Approximate values from a learned model for possibly hypothetical materials (not first-principles results).

Calculations on a (102)-oriented surface of Cs₂PtTeSe (space group Amm2) with ML-r2SCAN+rVV10 yield an ionization potential of 3.1 eV.

Calculations on a (110)-oriented surface of ZnCN₂ (space group I-42d) with ML-r2SCAN yield an ionization potential of 6.4 eV.

With ML-r2SCAN, we obtain for a (401)-oriented surface of Li₄SnHg₂GeTe₈ (space group Pnma) an ionization potential of 5.3 eV.

Calculations on a (110)-oriented surface of Ba₃Sc₂Si₃O₁₂ (space group Ia-3d) with ML-r2SCAN yield an ionization potential of 4.8 eV.

Calculations on the (100) surface of Cu3NbO4 (space group C2/c) with ML-r2SCAN+U+rVV10 yield an ionization potential of 5.3 eV.

Calculations on a (100)-oriented surface of K₂CdSiSe₄ (space group Pca2₁) with ML-r2SCAN+rVV10 yield an ionization potential of 5.2 eV.

With ML-r2SCAN, we obtain for a (001)-oriented surface of HgO (space group Pnma) an ionization potential of 5.9 eV.

Calculations on the (001) surface of VOCl (space group Pmmn) with ML-r2SCAN+rVV10 yield an ionization potential of 6.2 eV.

Calculations on a (2-1-12)-oriented surface of SrSiTeO₆ (space group P312) with ML-r2SCAN yield an ionization potential of 6.5 eV.

Calculations on a (10-10)-oriented surface of K₂Na₄PF₃ (space group P-3m1) with ML-r2SCAN yield an ionization potential of 1.9 eV.

With ML-r2SCAN, we obtain for a (210)-oriented surface of Al₂FeBiO₆ (space group P-4m2) an ionization potential of 5.7 eV.

With ML-r2SCAN, we obtain for a (10-14)-oriented surface of AgBiSe₂ (space group R-3m) an ionization potential of 4.6 eV.

Calculations on a (01-12)-oriented surface of Cr₂(HfN₂)₃ (space group R-3c) with ML-r2SCAN yield an ionization potential of 4.0 eV.

Calculations on a (010)-oriented surface of Cu₂ZnIn₂S₅ (space group C222₁) with ML-r2SCAN+D4 yield an ionization potential of 5.2 eV.

Calculations on a (101)-oriented surface of BaCuCrS₃ (space group P2₁/m) with ML-r2SCAN yield an ionization potential of 4.0 eV.

Calculations on a (001)-oriented surface of Al₃SbP₂ (space group P-4m2) with ML-r2SCAN+D4 yield an ionization potential of 5.4 eV.

With ML-r2SCAN, we obtain for a (10-1)-oriented surface of RbSn₂I₄Cl (space group P2₁/c) an ionization potential of 5.9 eV.

With ML-r2SCAN+rVV10, we obtain for a (11-1)-oriented surface of VO₂F (space group P2/c) an ionization potential of 9.0 eV.

With ML-r2SCAN+rVV10, we obtain for the (311) surface of RbSbTe2 (space group Fd-3m) an ionization potential of 4.1 eV.

Calculations on a (111)-oriented surface of Os₂Si₃ (space group Pbcn) with ML-r2SCAN yield an ionization potential of 4.9 eV.

With ML-r2SCAN, we obtain for the (001) surface of ZrTa2O7 (space group P-1) an ionization potential of 7.6 eV.

With ML-r2SCAN, we obtain for the (010) surface of LaWO4 (space group Cmmm) an ionization potential of 4.3 eV.

With ML-r2SCAN, we obtain for a (001)-oriented surface of Mg₂SnO₄ (space group P4₂/ncm) an ionization potential of 6.3 eV.

With ML-r2SCAN, we obtain for a (001)-oriented surface of Zn₂TeO₄ (space group P4₁22) an ionization potential of 5.8 eV.

Calculations on the (102) surface of SrSnN2 (space group I-42d) with ML-r2SCAN yield an ionization potential of 3.5 eV.

Calculations on the (001) surface of RbLiSe (space group P4/nmm) with ML-r2SCAN yield an ionization potential of 2.6 eV.

With ML-r2SCAN, we obtain for a (102)-oriented surface of TmAuHg₂O₈ (space group P2/c) (remark: 4f levels left out) an ionization potential of 6.6 eV.

Calculations on a (100)-oriented surface of MgCrS₂ (space group C2/c) with ML-r2SCAN yield an ionization potential of 4.4 eV.

With ML-r2SCAN, we obtain for a (11-20)-oriented surface of Mg₁₀BeCd₅S₁₆ (space group R3m) an ionization potential of 6.4 eV.

Calculations on a (0001)-oriented surface of GaAl₅Te₉ (space group P-3m1) with ML-r2SCAN+rVV10 yield an ionization potential of 5.3 eV.

With ML-r2SCAN, we obtain for a (0001)-oriented surface of α-PbGe₄O₉ an ionization potential of 6.5 eV.

Calculations on a (105)-oriented surface of La₂Mn₂O₃Se₂ (space group I4/mmm) with ML-r2SCAN yield an ionization potential of 3.7 eV.